Estimated by a model fitted to DFT

With ML-estimated r²SCAN+rVV10, we obtain for Fm-3m NdSe(100) on I4/mcm Mo2B(211) an ideal work of separation of 2.28 J m⁻². Calculations on rhombohedral Sb2Te3 (0001) with a fluorite-type NiSi2 (111) overlayer with ML-estimated r²SCAN+rVV10 (remark: this method failed a lab check: work of separation) yield an ideal work of separation of 0.45 J m⁻². Calculations on hexagonal NbN (10-10) with a cubic Nb3Sn (110) overlayer with ML-estimated r²SCAN+rVV10 yield an ideal work of separation of 3.81 J m⁻². With ML-estimated r²SCAN+rVV10, we obtain for the interface between Hf (0001) and B-terminated ScB2 (0001) (aluminium diboride type) (remark: this method has passed no lab check, and failed one on pairs that react) an ideal work of separation of 7.79 J m⁻².